Estimates from a network trained on simulations for materials that may not exist (not first-principles results)

ML-HSE06 gives N vacancy in ZnSiN2 [Pna21] (remark: further charges may be stable) a (0/−1) charge transition level above the VBM of 4.03 eV. ML-r²SCAN gives Ca₃Mg₂P₄ [P2₁/c, no. 14] a predicted band gap E_g of 1.04 eV.